{"compound": "melt-quenched amorphous 60.5SiO2–31.4ZnO–8.1Ga2O3 (mol%)", "method": "ML-r2SCAN+rVV10", "remark": "a learned potential made the glass", "mass density [g cm⁻³]": 3.29}
{"compound": "melt-quenched amorphous Sn42As24Se12Te22", "method": "ML-r2SCAN+rVV10", "remark": "a learned potential made the glass", "mass density [g cm⁻³]": 5.72}
{"compound": "melt-quenched amorphous Ge36In7Se57", "method": "ML-r2SCAN+rVV10", "remark": "a learned potential made the glass", "mass density [g cm⁻³]": 4.77}
{"compound": "melt-quenched amorphous La0.74Si0.26O1.048N0.388", "method": "ML-r2SCAN+rVV10", "remark": "a learned potential made the glass", "mass density [g cm⁻³]": 5.67}
{"compound": "melt-quenched amorphous 73TiO2–17ZnO–10ZrO2 (mol%)", "method": "ML-r2SCAN+rVV10", "remark": "a learned potential made the glass", "mass density [g cm⁻³]": 4.35}
{"compound": "melt-quenched amorphous 27.6In2O3–33.1SnO2–29ZnO–10.3Al2O3 (mol%)", "method": "ML-r2SCAN+rVV10", "remark": "a learned potential made the glass", "mass density [g cm⁻³]": 6.13}
{"compound": "a-Fe75B17Ni8", "method": "ML-r2SCAN meta-GGA", "remark": "a learned potential made the glass", "mass density [g cm⁻³]": 7.50}
{"compound": "melt-quenched amorphous Si0.88Y0.12O0.776N0.776", "method": "ML-r2SCAN+rVV10", "remark": "a learned potential made the glass", "mass density [g cm⁻³]": 3.10}
{"compound": "melt-quenched amorphous Ge36Te50S14", "method": "ML-r2SCAN+rVV10", "remark": "a learned potential made the glass", "mass density [g cm⁻³]": 4.97}
{"compound": "melt-quenched amorphous 50.6HfO2–14.9Al2O3–20.7SrO–13.8BaO (mol%)", "method": "ML-r2SCAN+rVV10", "remark": "a learned potential made the glass", "mass density [g cm⁻³]": 6.43}
{"compound": "amorphous Te72Ta24W4 oxide", "method": "ML-r2SCAN+rVV10", "remark": "a learned potential made the glass", "mass density [g cm⁻³]": 6.10}
{"compound": "melt-quenched amorphous 63.2SnO2–22.8WO3–10.4TeO2–3.6Nb2O5 (mol%)", "method": "ML-r2SCAN+rVV10", "remark": "a learned potential made the glass", "mass density [g cm⁻³]": 6.22}